{"compound": "cobalt rhodium iridium oxide (CoRh2IrO8)", "space_group": "P2/m, #10", "method": "ML-DFT (r2SCAN)", "K0 [GPa]": 252}
{"compound": "intermetallic CaLaTh6", "space_group": "C2/m, #12", "method": "ML-DFT (r2SCAN)", "K0 [GPa]": 39.8}